Estimates, from a fitted model

For each compound: ML-estimated shear modulus [gigapascals]; ML-estimated thermal conductivity k [W/mK]; ML-estimated formation energy [eV/atom]
Zr0.2Ti0.8Mo2: 70 49.9 -0.07
Fe2B2Pb: 67 11.4 -0.06
YHO2 (space group Pmn21): 53 4.61 -2.9
Mn6ReBr6O5: 16.3 2.09 -1.5
Tl2Ni: 21.1 22.4 0.07
In2Fe0.8Al0.2: 45.4 4.99 -0.03
TaPSm2O8: 65 2.41 -3.4
CaH4SeO6: 16.9 1.37 -1.5
CrS6O15F9: 10.0 2.03 -1.7
Mg2Ru0.4356Pd0.0044Sn0.55Bi0.01: 34.3 10.5 -0.25
La0.9Y0.1Si2Pt: 60 16.6 -1.0
FeMn2B2: 127 18.4 -0.37
Li9Br3N2: 22.1 2.11 -1.0
Ni2ZrSnO6: 86 6.0 -2.2
La3Ga5 (space group Cmcm): 43.2 7.4 -0.71
Fe0.3Co0.7Si: 115 6.2 -0.46
CoNi2: 83 139 -0.03
Ba15TaCrSe3S16: 22.7 0.86 -2.2
Ba0.42Ni4Sb8.8Sn3.2: 42.8 15.5 -0.27
RbBiTe2: 15.4 0.68 -0.61
W5Al3: 129 19.6 -0.09
LiCa2AlSn2: 33.1 2.02 -0.59
MoScV: 39.6 17.5 -0.07
TaNbSc1.2Fe0.8O8: 77 2.99 -3.0
Mn2GaB2: 94 11.6 -0.35
Ti2IrS: 79 8.4 -1.1
VNi: 83 36.9 -0.13
ScCoNi: 54 16.7 -0.43
WS3 (space group P6/mmm): 24.7 9.3 -0.42
Ga0.9866Ta0.4934Nb0.5Cr0.02O3.8Br0.2: 59 2.04 -2.6
In0.01Tl0.99: 5.5 43.5 0.00
Zr2.42Ni2Sn0.58: 53 11.9 -0.58